Surrogate-model predictions

When P on O's site next to interstitial Cu in monoclinic HfO2 (P21/c) is calculated with ML-predicted HSE (remark: shallow levels aren't counted), the (4+/6+) transition level above the valence band is 1.67 eV.